Surrogate-model predictions

Calculations on Li2O(111) on a RbHoSe2(0001) substrate with surrogate r²SCAN+rVV10 yield a W_sep of 0.2 J m⁻².
Calculations on the Li(110)–MgTiO3(0001) interface with surrogate r²SCAN+rVV10 (remark: this method failed a lab check: a work of adhesion's change between two substrates) yield a W_sep of 1.9 J m⁻².
Calculations on TbHg(110) on a NbC(100) substrate with surrogate r²SCAN+rVV10 yield a W_sep of 2.2 J m⁻².
Calculations on PtSn2(110) on a K2Se3(110) substrate with surrogate r²SCAN+rVV10 (remark: this method failed a lab check: work of separation) yield a W_sep of 0.5 J m⁻².
Calculations on I4/mmm In(110) on Fm-3m CaF2(111) with surrogate r²SCAN+rVV10 (remark: this method failed a lab check: work of separation) yield a W_sep of 0.3 J m⁻².
Calculations on Hf5Si3(0001) on a GaAs(111)A substrate with surrogate r²SCAN+rVV10 (remark: this method failed a lab check: work of separation) yield a W_sep of 3 J m⁻².
With surrogate r²SCAN+rVV10, we obtain for Im-3m Ta(110) on P63mc CdSe(11-20) (remark: this method failed a lab check: work of separation) a W_sep of 2.1 J m⁻².
Calculations on ZnSiO3(010) on an OsAl2(101) substrate with surrogate r²SCAN+rVV10 yield a W_sep of 1.7 J m⁻².
Calculations on Th(100) on an ErSb(100) substrate with surrogate r²SCAN+rVV10 yield a W_sep of 1.9 J m⁻².
With surrogate r²SCAN+rVV10, we obtain for Cmcm SrSn(001) on Pm-3m MgAu(110) a W_sep of 1.3 J m⁻².
With surrogate r²SCAN+rVV10, we obtain for Im-3m Na(100) on Immm K2PtS2(011) (remark: this method failed a lab check: work of separation) a W_sep of 0.4 J m⁻².
Calculations on Ni2Ge(001) on a TmAu(100) substrate with surrogate r²SCAN+rVV10 yield a W_sep of 3.6 J m⁻².
Calculations on Ta4AlC3(0001) on a wurtzite CuI(10-10) substrate with surrogate r²SCAN+rVV10 (remark: this method failed a lab check: work of separation) yield a W_sep of 1.5 J m⁻².
With surrogate r²SCAN+rVV10, we obtain for TaSb2(001) on a RbDyS2(0001) substrate (remark: this method failed a lab check: work of separation) a W_sep of 0.4 J m⁻².
With surrogate r²SCAN+rVV10, we obtain for TaNi2(001) on a LaBO3(101) substrate (remark: this method failed a lab check: work of separation) a W_sep of 1.1 J m⁻².
With surrogate r²SCAN+rVV10, we obtain for Pm-3m TbMg(100) on P-3m1 Sm2O2S(01-11) (remark: this method failed a lab check: work of separation) a W_sep of 2 J m⁻².